Estimated by a model fitted to DFT

o-hafnia in Pca2_1, Ca_Hf-C_Hf complex by ML-HSE06 hybrid DFT (remark: shallow levels aren't counted) → E(7-/6-) - E_VBM 5.99 eV